Surrogate-model predictions

Within surrogate r2SCAN+rVV10, MgO(100) covered by TiSe(10-10) (remark: this method failed a lab check: work of separation) is found to have a work of separation of 0.31 J/m².
Within surrogate r2SCAN+rVV10, Cu3Au(111) on Nb2O5(100) (B-type pentoxide structure) (remark: this method failed a lab check: a work of adhesion's change between two substrates) is found to have a work of separation of 1.2 J/m².
Within surrogate r2SCAN+rVV10, MgB2(10-10) covered by RhSi(100) is found to have a work of separation of 2.73 J/m².
WC(10-11) covered by NiS(11-20) was studied in surrogate r2SCAN+rVV10, where its work of separation equals 3.15 J/m².
Within surrogate r2SCAN+rVV10, RuAl(100) covered by V2C(010) is found to have a work of separation of 5.63 J/m².
Within surrogate r2SCAN+rVV10, Ba2ZrS4(101) covered by ScNi2(100) (remark: this method failed a lab check: work of separation) is found to have a work of separation of 1.45 J/m².
Within surrogate r2SCAN+rVV10, La2O2S(0001) covered by VNi3(101) (remark: this method failed a lab check: work of separation) is found to have a work of separation of 2.14 J/m².
Sr2PdO3(101) covered by AlP(111)A was studied in surrogate r2SCAN+rVV10, where its work of separation equals 1.73 J/m².
Within surrogate r2SCAN+rVV10, CuAlTe2(001) covered by Cd(0001) (remark: this method failed a lab check: work of separation) is found to have a work of separation of 0.36 J/m².
P63/mmc AlTi4N3(0001) on C2/m MnPS3(001) was studied in surrogate r2SCAN+rVV10 (remark: this method failed a lab check: work of separation), where its work of separation equals 3.3 J/m².
Within surrogate r2SCAN+rVV10, BeSe(110) covered by ScPtSb(110) is found to have a work of separation of 0.7 J/m².
AgCuS(100) covered by Be(10-11) was studied in surrogate r2SCAN+rVV10 (remark: this method failed a lab check: work of separation), where its work of separation equals 1.72 J/m².
Within surrogate r2SCAN+rVV10, Cmcm BaPd(111) on P-6m2 WC(11-20) is found to have a work of separation of 2.56 J/m².
InGaP2(112) [zincblende (110)] covered by InI(010) was studied in surrogate r2SCAN+rVV10, where its work of separation equals 0.41 J/m².
WO3(001) covered by ZrB12(100) was studied in surrogate r2SCAN+rVV10 (remark: this method failed a lab check: work of separation), where its work of separation equals 1.55 J/m².
Within surrogate r2SCAN+rVV10, P63/mmc Cd(10-10) on P-62m SrP(10-10) (remark: this method failed a lab check: work of separation) is found to have a work of separation of 1.09 J/m².